Compound & Space group & Case & Functional & Remark & Result \\
\hline
In$_{4}$RaSe$_{7}$ & C2/c & Mn$_{\mathrm{In}}$, at the chemical potential limit most favorable to the defect & ML-r2SCAN+rVV10 with HSE06 band edges & further charges may be stable & ΔH$_{f}$ (E$_{F}$ = E$_{VBM}$ + E$_{g}$/2) 0.49 eV \\
SnGeTe2 & Pm & interstitial Sc & an ML model of the study of a defect (r2SCAN+rVV10, against HSE06's band edges) & further charges may be stable & defect formation energy E$_{f}$ (E$_{F}$ at midgap, most favorable chemical potentials) 2.55 eV \\
AgNpS$_{3}$Tl & Cmcm & Va$_{\mathrm{S}}$, at the chemical potential limit most favorable to the defect & ML-r2SCAN+rVV10 with HSE06 band edges & further charges may be stable & ΔH$_{f}$ (E$_{F}$ = E$_{VBM}$ + E$_{g}$/2) 1.77 eV \\
Bi$_{3}$O$_{6}$Sc & R-3 & F$_{\mathrm{O}}$ & an ML model of the study of a defect (r2SCAN, against HSE06's band edges) & further charges may be stable & defect formation energy E$_{f}$ (E$_{F}$ at midgap, most favorable chemical potentials) -0.01 eV \\
MoSe$_{6}$W$_{2}$ & P2$_{1}$2$_{1}$2$_{1}$ & N$_{\mathrm{i}}$ & an ML model of the study of a defect (r2SCAN+rVV10, against HSE06's band edges) & further charges may be stable & defect formation energy E$_{f}$ (E$_{F}$ at midgap, most favorable chemical potentials) 3.12 eV \\
GeO$_{2}$ & Pbcn & N$_{\mathrm{O}}$, at the chemical potential limit most favorable to the defect & ML-r2SCAN with HSE06 band edges & further charges may be stable & ΔH$_{f}$ (E$_{F}$ = E$_{VBM}$ + E$_{g}$/2) 2.63 eV \\
NaO$_{4}$PZn & P2$_{1}$/c & Cu$_{\mathrm{i}}$, at the chemical potential limit most favorable to the defect & ML-r2SCAN with HSE06 band edges & further charges may be stable & ΔH$_{f}$ (E$_{F}$ = E$_{VBM}$ + E$_{g}$/2) 1.45 eV \\
BeP2O6 & P21/c & Cl on O's site, in the growth that favours it most & ML-r2SCAN with HSE06 band edges & further charges may be stable & ΔH$_{f}$ (E$_{F}$ = E$_{VBM}$ + E$_{g}$/2) 2.01 eV \\
GeO$_{4}$Sr$_{2}$ & P2$_{1}$/c & Pr$_{\mathrm{Sr}}$, at the chemical potential limit most favorable to the defect & ML-r2SCAN with HSE06 band edges & further charges may be stable & ΔH$_{f}$ (E$_{F}$ = E$_{VBM}$ + E$_{g}$/2) -0.57 eV \\
AsIn$_{2}$P & P-4m2 & Mg$_{\mathrm{In}}$, at the chemical potential limit most favorable to the defect & ML-r2SCAN+rVV10 with HSE06 band edges & further charges may be stable & ΔH$_{f}$ (E$_{F}$ = E$_{VBM}$ + E$_{g}$/2) 0.58 eV \\
AgMn2GaS4 & I-4 & S vacancy, in the growth that favours it most & ML-r2SCAN with HSE06 band edges & further charges may be stable & ΔH$_{f}$ (E$_{F}$ = E$_{VBM}$ + E$_{g}$/2) 2.23 eV \\
O$_{3}$SiSr & P2$_{1}$/c & Li$_{\mathrm{Sr}}$, at the chemical potential limit most favorable to the defect & ML-r2SCAN with HSE06 band edges & further charges may be stable & ΔH$_{f}$ (E$_{F}$ = E$_{VBM}$ + E$_{g}$/2) 0.61 eV \\
AgBaTe$_{3}$Y & Cmcm & K$_{\mathrm{Ba}}$, at the chemical potential limit most favorable to the defect & ML-r2SCAN+rVV10 with HSE06 band edges & further charges may be stable & ΔH$_{f}$ (E$_{F}$ = E$_{VBM}$ + E$_{g}$/2) -0.30 eV \\
CrS$_{4}$ScZn & Imma & S$_{\mathrm{i}}$, at the chemical potential limit most favorable to the defect & ML-r2SCAN+rVV10 with HSE06 band edges & further charges may be stable & ΔH$_{f}$ (E$_{F}$ = E$_{VBM}$ + E$_{g}$/2) 2.03 eV \\
Cd$_{2}$O$_{5}$Sc$_{2}$ & C2/m & Cd$_{\mathrm{i}}$, at the chemical potential limit most favorable to the defect & ML-r2SCAN with HSE06 band edges & further charges may be stable & ΔH$_{f}$ (E$_{F}$ = E$_{VBM}$ + E$_{g}$/2) 1.45 eV \\
Bi$_{4}$Ge$_{3}$O$_{12}$ & Pc & Va$_{\mathrm{Bi}}$, at the chemical potential limit most favorable to the defect & ML-r2SCAN with HSE06 band edges & further charges may be stable & ΔH$_{f}$ (E$_{F}$ = E$_{VBM}$ + E$_{g}$/2) 1.82 eV \\